Estimates, from a fitted model

# ML-estimated longitudinal sound velocity [km/s]; ML-estimated total thermal conductivity [W/m·K]; ML-estimated compression modulus [GPa]; ML-estimated ΔH_f [eV per atom]; ML-estimated Debye temperature [K]
C3Ca9N2: 6.1, 3.0, 53, -0.52, 381
Li3Gd4Pd: 3.08, 9, 34.8, -0.26, 185
Cu0.92Sc0.08: 4.86, 100, 132, -0.09, 338
Nd0.799Ce0.051Fe4Sb12: 4.43, 1.6, 89, -0.21, 302
H8N2Se: 3.44, 2.1, 11.1, -0.26, 261
Ir0.92V0.08: 5.3, 62, 337, -0.10, 397
In2Mo2O9: 4.35, 3.3, 47.8, -1.93, 304
Mg2Pt7: 4.24, 42, 209, -0.48, 270